Formula, Symmetry, Functional, Effective mass of a hole (m*h) [m₀]
Sr2Pa4SnPbO16, I222, ML-DFT-r2SCAN, 2.43
CaBi2SiO6, P212121, ML-r2SCAN+rVV10, 2.98